Values estimated by a neural network (not first-principles results)

[ML-r2SCAN] AlNdO3 (Pnma), T = 300 K: median τph (heat carriers) = 14 ps
[ML-r2SCAN] SrCu(PO4)F (P212121), at 300 K: median τph (heat carriers) = 5 ps
[ML-r2SCAN+rVV10] In3TeS3 (P2/m), T = 300 K: median τph (heat carriers) = 11 ps
[ML-r2SCAN] Be2PrAcSiO7 (C2/c), T = 300 K: median τph (heat carriers) = 13 ps
[ML-r2SCAN] MgSrP3O2N5 (P21/c), T = 300 K: median τph (heat carriers) = 11 ps
[ML-r2SCAN] Ba2LiAsO (P21/m), T = 300 K: median τph (heat carriers) = 9 ps
[ML-r2SCAN+rVV10] CdCs2Br4 (P21/c), T = 300 K: median τph (heat carriers) = 4 ps
[ML-r2SCAN+U] Mn2ZnF6 (P-31m), T = 300 K: median τph (heat carriers) = 5 ps
[ML-r2SCAN+rVV10] TlRb7Te4 (R-3m), T = 300 K: median τph (heat carriers) = 8 ps
[ML-r2SCAN] La3B5Te3W2O15 (P-1), at 300 K: median τph (heat carriers) = 11 ps
[ML-r2SCAN] Al2SrP2 (R-3), T = 300 K: median τph (heat carriers) = 18 ps
[ML-r2SCAN] KSbAs2O8 (R-3), T = 300 K: median τph (heat carriers) = 2.7 ps
[ML-r2SCAN+U+rVV10] Sn5MnBr12 (C2/m), T = 300 K: median τph (heat carriers) = 5 ps
[ML-r2SCAN] Be7MgO8 (P3m1), T = 300 K: median τph (heat carriers) = 14 ps
[ML-r2SCAN+rVV10] Al5As3S3 (Pmc21), T = 300 K: median τph (heat carriers) = 62 ps
[ML-r2SCAN+U] K2CdF6 (P-1), T = 300 K: median τph (heat carriers) = 2.9 ps
[ML-r2SCAN] Ga2Mg9Sr8GeO22 (P-1), T = 300 K: median τph (heat carriers) = 7 ps
[ML-r2SCAN+rVV10] InAlBeNaRb3Te6 (P-1), T = 300 K: median τph (heat carriers) = 8 ps
[ML-r2SCAN] Nb5VO15 (P-1), at 300 K: median τph (heat carriers) = 3.5 ps
[ML-r2SCAN+rVV10] HgY2S4 (C2/m), T = 300 K: median τph (heat carriers) = 16 ps
[ML-r2SCAN+U] W2NiNa2O8 (P-1), T = 300 K: median τph (heat carriers) = 7 ps
[ML-r2SCAN] Rb6Si2O7 (P21/c), at 300 K: median τph (heat carriers) = 3.5 ps
[ML-r2SCAN] LiSiSe2 (P2/m), T = 300 K: median τph (heat carriers) = 5 ps
[ML-r2SCAN] AgBiBaS3 (Cmcm), T = 300 K: median τph (heat carriers) = 5 ps
[ML-r2SCAN] BaB5O7F3 (Cmc21), T = 300 K: median τph (heat carriers) = 1.3 ps
[ML-r2SCAN+U] CrY2SbO7 (Imma), T = 300 K: median τph (heat carriers) = 7 ps
[ML-r2SCAN] Sc2BeS4 (Pnma), T = 300 K: median τph (heat carriers) = 17 ps
[ML-r2SCAN] Ba2CaCuGa2Cl14 (C2/c), at 300 K: median τph (heat carriers) = 6 ps
[ML-r2SCAN+rVV10] WHg2O4 (C2/c), T = 300 K: median τph (heat carriers) = 12 ps
[ML-r2SCAN] IrSr3NaO6 (R-3c), T = 300 K: median τph (heat carriers) = 10 ps
[ML-r2SCAN] LaZnB3P4O17 (P21/c), at 300 K: median τph (heat carriers) = 7 ps
[ML-r2SCAN] Mn2GeSe4 olivine, T = 300 K: median τph (heat carriers) = 10 ps